Output of a DFT surrogate for real and hypothetical materials (not calculations):

Ca2In2TeAu [R-3] / ML-r2SCAN / bulk modulus B: 46.6 GPa
Al2Sb2Te4O17 [#82] / ML-r2SCAN / hole effective mass m_p*: 4.4 m_e
Ca3Cd3C2O10 [#12] / ML-r2SCAN / predicted band gap: 2.45 eV
Hf6FePb2 [#189] / ML-r2SCAN / bulk modulus B: 113 GPa
GaSbSe3 [#11] / ML-HSE06 / predicted band gap: 0.81 eV
GaAs0.9375Sb0.0625–GaAs0.3125Sb0.6875 heterointerface, (001) orientation, at the in-plane lattice constant of InP / ML-HSE06 + SOC (remark: this method failed a lab check) / valence band offset of GaAs0.9375Sb0.0625 with respect to GaAs0.3125Sb0.6875: -0.34 eV
Tl2HgSeS [P63mc] / ML-HSE06 / predicted band gap: 0.76 eV
Ta/BP(001) / ML-r2SCAN / interfacial energy σ: 0.82 J/m2
Sr3SiO [Pnma], P on Si's site, in the growth that favours it most / ML-r2SCAN+rVV10 with HSE06 band edges (remark: further charges may be stable) / E_form (E_F at midgap): 0.23 eV
Mo(BF4)2 [#15] / ML-r2SCAN+U / electron effective mass m*: 22.9 m_e
NiSb(10-11) grown on cubic CdS(110) / ML-r2SCAN+rVV10 (remark: this method failed a lab check) / ideal work of separation (W_sep): 1.19 J/m2
AuC4N4 [#38] / ML-r2SCAN / bulk modulus B: 14.0 GPa